Predictions of a model fitted to DFT for real and hypothetical materials (not simulated directly):

We ran ML-DFT (r2SCAN) on V₁₂Zn₄FePd [Cmmm] and found that its elastic constant C12 is 101 GPa.